Approximate values from a learned model for real and hypothetical materials (not calculations)

formula  symmetry  case  method  remark  result
BaEu2SnO5  Immm, no. 71  -  ML-r2SCAN+U  -  bulk modulus B0 116 GPa
amorphous Sr-doped HfO2 (20 cation % Sr)  -  -  ML-r2SCAN+rVV10  a learned potential made the glass  dens. 8.4 g/cm^3
stack of two TaSe2Br2 monolayers  -  -  ML-r2SCAN+rVV10  this method failed a lab check  ideal work of separation 0.23 J/m^2
rhombohedral CdCN2 (01-12) contacted by hexagonal Zn (0001)  -  -  ML-r2SCAN+rVV10 with HSE06 band edges  this method failed a lab check  n-type Schottky barrier 1.9 eV
amorphous As45Ge29Se26  -  -  ML-r2SCAN meta-GGA  a learned potential made the glass  static dielectric constant ε0 16
Ir  Fm-3m  dilute Cr solute  ML-r2SCAN meta-GGA  -  ΔH_sol (elemental solute reference) -0.9 eV
CaRu2GaC  Cmcm, no. 63  (130) facet  ML-r2SCAN meta-GGA  -  work function 3.9 eV
ordered Ga0.75Al0.25P  P-43m, no. 215  P on the Ga site  ML-HSE06 hybrid DFT  further charges may be stable  (0/-) level relative to the valence band maximum 2.0 eV
V5C2  P-1, no. 2  -  ML-r2SCAN meta-GGA  -  Drude plasma frequency 2.5 eV
MgRh2  Fd-3m  (311) surface  ML-r2SCAN meta-GGA  -  work function 4.4 eV
C4H9F2NO2  I-4  -  ML-r2SCAN+rVV10  -  me* 3 mₑ
HfO2 covered by crystalline MoVN2  -  -  ML-r2SCAN meta-GGA  a learned potential made the glass  unrelaxed work of separation 2.0 J/m^2
TiSbS3  Pnma, no. 62  -  ML-r2SCAN+rVV10  -  formation energy per atom -1.0 eV per atom
C2/c Pd5B2(201) on P6/mmm HfB2(11-20)  -  -  ML-r2SCAN+rVV10  this method failed a lab check  work of separation W_sep 4.1 J/m^2
In (101)–1L WSSe (Se side down) interface  -  -  ML-r2SCAN+rVV10 with HSE06 band edges  this method failed a lab check  n-type Schottky barrier 0.7 eV
Cu8As  I4/mmm, no. 139  -  ML-r2SCAN meta-GGA  -  predicted bandgap 0.0 eV
Mn3Fe3Sc4Cr2O18  P31m, no. 157  -  ML-r2SCAN+U and HSE06  -  static dielectric constant ε0 16
ordered ScIn1.5Al0.5  Cmmm, no. 65  -  ML-r2SCAN meta-GGA  -  shear modulus of elasticity 45 GPa
Fm-3m NaCl(110) on Aem2 Bi2TeO5(100)  -  -  ML-r2SCAN+rVV10 with HSE06 band edges  -  valence band lineup (NaCl measured from Bi2TeO5) -1.1 eV
trivanadium silicide (V3Si)  I-4, no. 82  neutral Si monovacancy, Si-rich  ML-r2SCAN meta-GGA  -  E_f 4.0 eV
amorphous Zr0.7Al0.3O1.35N0.34 on monolayer WSe2  -  -  ML-r2SCAN with hybrid band edges  a learned potential made the glass; this method failed a lab check  ΔEc (Zr0.7Al0.3O1.35N0.34 relative to WSe2) 1.0 eV
6H-SiC (000-1)–PtSb interface  -  -  ML-r2SCAN meta-GGA  -  interfacial energy γ 0.9 J/m^2
Ra2Li5Si2SbS10  I-42m, no. 121  -  ML-r2SCAN meta-GGA  -  formation energy per atom -1.4 eV per atom
dicalcium stannate (Ca2SnO4)  P42/ncm, no. 138  -  ML-r2SCAN meta-GGA  -  high-frequency dielectric constant 3.5